Output of a DFT surrogate

formula & method & remark & result \\
\hline
interface of AlAs with GaSb₀.₂₅P₀.₇₅ grown on GaAs(110) & ML-HSE06+SOC & this method failed a lab check & valence band offset (AlAs relative to GaP₀.₇₅Sb₀.₂₅) -0.67 eV \\
interface of AlSb₀.₄₃₇₅As₀.₅₆₂₅ with In₀.₁₂₅Ga₀.₈₇₅As₀.₄₃₇₅P₀.₅₆₂₅ grown on GaAs₀.₇₅P₀.₂₅(001) & ML-HSE06+SOC & this method failed a lab check & valence band offset (AlAs₀.₅₆₂₅Sb₀.₄₃₇₅ relative to In₀.₁₂₅Ga₀.₈₇₅As₀.₄₃₇₅P₀.₅₆₂₅) 0.46 eV \\
interface of Al₀.₈₇₅Ga₀.₁₂₅As₀.₀₆₂₅Sb₀.₉₃₇₅ with AlAs grown on GaAs(001) & ML-HSE06+SOC & this method failed a lab check & valence band offset (Al₀.₈₇₅Ga₀.₁₂₅As₀.₀₆₂₅Sb₀.₉₃₇₅ relative to AlAs) 1.33 eV \\
Ge/Al0.0625Ga0.9375As on InAs(001) & ML-HSE06+SOC & this method failed a lab check & valence band offset (Ge relative to Al₀.₀₆₂₅Ga₀.₉₃₇₅As) 0.47 eV \\
interface of GaAs₀.₆₂₅P₀.₁₈₇₅Sb₀.₁₈₇₅ with Al₀.₈₇₅In₀.₁₂₅As grown on AlP(110) & ML-HSE06+SOC & this method failed a lab check & valence band offset (GaAs₀.₆₂₅P₀.₁₈₇₅Sb₀.₁₈₇₅ relative to In₀.₁₂₅Al₀.₈₇₅As) 0.71 eV \\
interface of ZnS₀.₂₅Se₀.₃₇₅Te₀.₃₇₅ with InP grown on InP(001) & ML-HSE06+SOC & this method failed a lab check & valence band offset (ZnS₀.₂₅Se₀.₃₇₅Te₀.₃₇₅ relative to InP) 0.07 eV \\
GaAs0.375P0.625/AlAs on GaAs(001) & ML-HSE06+SOC & this method failed a lab check & valence band offset (GaAs₀.₃₇₅P₀.₆₂₅ relative to AlAs) 0.42 eV \\
interface of In₀.₁₂₅Al₀.₆₈₇₅Ga₀.₁₈₇₅P with GaP₀.₆₈₇₅As₀.₃₁₂₅ grown on GaAs(001) & ML-HSE06+SOC & this method failed a lab check & valence band offset (In₀.₁₂₅Al₀.₆₈₇₅Ga₀.₁₈₇₅P relative to GaAs₀.₃₁₂₅P₀.₆₈₇₅) -0.56 eV \\
Si0.1875Ge0.8125/Hg0.375Zn0.625S on GaAs(110) & ML-HSE06+SOC & this method failed a lab check & valence band offset (Si₀.₁₈₇₅Ge₀.₈₁₂₅ relative to Hg₀.₃₇₅Zn₀.₆₂₅S) 1.50 eV \\
interface of ZnSe with In₀.₅₆₂₅Ga₀.₄₃₇₅As₀.₃₁₂₅Sb₀.₆₈₇₅ grown on GaP₀.₉₃₇₅Sb₀.₀₆₂₅(001) & ML-HSE06+SOC & this method failed a lab check & valence band offset (ZnSe relative to In₀.₅₆₂₅Ga₀.₄₃₇₅As₀.₃₁₂₅Sb₀.₆₈₇₅) -1.95 eV \\
interface of Ga₀.₆₈₇₅In₀.₃₁₂₅As with GaSb₀.₇₅As₀.₂₅ grown on InP(001) & ML-HSE06+SOC & this method failed a lab check & valence band offset (In₀.₃₁₂₅Ga₀.₆₈₇₅As relative to GaAs₀.₂₅Sb₀.₇₅) -0.55 eV \\
In0.6875Al0.3125P/AlAs on In0.0625Ga0.9375As(001) & ML-HSE06+SOC & this method failed a lab check & valence band offset (In₀.₆₈₇₅Al₀.₃₁₂₅P relative to AlAs) -0.03 eV \\
Cd0.3125Mg0.6875S/In0.5625Ga0.4375P on Si(001) & ML-HSE06+SOC & this method failed a lab check & valence band offset (Cd₀.₃₁₂₅Mg₀.₆₈₇₅S relative to In₀.₅₆₂₅Ga₀.₄₃₇₅P) -1.65 eV \\
CdS0.5625Se0.4375/InAs0.5625P0.1875Sb0.25 on GaSb(001) & ML-HSE06+SOC & this method failed a lab check & valence band offset (CdS₀.₅₆₂₅Se₀.₄₃₇₅ relative to InAs₀.₅₆₂₅P₀.₁₈₇₅Sb₀.₂₅) -1.18 eV \\
interface of Ga₀.₀₆₂₅In₀.₉₃₇₅As with AlAs grown on GaAs(001) & ML-HSE06+SOC & this method failed a lab check & valence band offset (In₀.₉₃₇₅Ga₀.₀₆₂₅As relative to AlAs) 0.87 eV \\
interface of Ga₀.₆₂₅In₀.₃₇₅As with Al₀.₇₅In₀.₂₅As grown on GaAs₀.₆₈₇₅P₀.₃₁₂₅(001) & ML-HSE06+SOC & this method failed a lab check & valence band offset (In₀.₃₇₅Ga₀.₆₂₅As relative to In₀.₂₅Al₀.₇₅As) 0.46 eV \\
Ge0.9375Sn0.0625/Ge0.90625Sn0.09375 on InP(001) & ML-HSE06+SOC & this method failed a lab check & valence band offset (Ge₀.₉₃₇₅Sn₀.₀₆₂₅ relative to Ge₀.₉₀₆₂₅Sn₀.₀₉₃₇₅) 0.01 eV \\
interface of Ga₀.₂₅Al₀.₇₅N with Ga₀.₈₇₅In₀.₁₂₅N grown on GaN(0001) & ML-HSE06+SOC & this method failed a lab check & valence band offset (Al₀.₇₅Ga₀.₂₅N relative to In₀.₁₂₅Ga₀.₈₇₅N) -0.59 eV \\
In0.5625Al0.4375As0.5P0.5/Al0.3125Ga0.6875As0.625Sb0.375 on AlAs0.25Sb0.75(001) & ML-HSE06+SOC & this method failed a lab check & valence band offset (In₀.₅₆₂₅Al₀.₄₃₇₅As₀.₅P₀.₅ relative to Al₀.₃₁₂₅Ga₀.₆₈₇₅As₀.₆₂₅Sb₀.₃₇₅) -0.53 eV \\
interface of In₀.₆₂₅Ga₀.₃₇₅As₀.₂₅P₀.₇₅ with GaSb₀.₉₃₇₅As₀.₀₆₂₅ grown on InP(001) & ML-HSE06+SOC & this method failed a lab check & valence band offset (In₀.₆₂₅Ga₀.₃₇₅As₀.₂₅P₀.₇₅ relative to GaAs₀.₀₆₂₅Sb₀.₉₃₇₅) -0.99 eV \\
In0.5Al0.1875Ga0.3125As/GaAs on InP(001) & ML-HSE06+SOC & this method failed a lab check & valence band offset (In₀.₅Al₀.₁₈₇₅Ga₀.₃₁₂₅As relative to GaAs) -0.27 eV \\
interface of Ge with Si₀.₇₅Ge₀.₂₁₈₇₅Sn₀.₀₃₁₂₅ grown on Ge₀.₉Sn₀.₁(001) & ML-HSE06+SOC & this method failed a lab check & valence band offset (Ge relative to Si₀.₇₅Ge₀.₂₁₈₇₅Sn₀.₀₃₁₂₅) 0.35 eV \\
interface of Ge with Ge₀.₅Si₀.₅ grown on GaAs(110) & ML-HSE06+SOC & this method failed a lab check & valence band offset (Ge relative to Si₀.₅Ge₀.₅) 0.33 eV \\
interface of In₀.₁₂₅Al₀.₁₈₇₅Ga₀.₆₈₇₅N with Ga₀.₅₆₂₅Al₀.₄₃₇₅N grown on GaN(10−10) & ML-HSE06+SOC & this method failed a lab check & valence band offset (In₀.₁₂₅Al₀.₁₈₇₅Ga₀.₆₈₇₅N relative to Al₀.₄₃₇₅Ga₀.₅₆₂₅N) 0.24 eV \\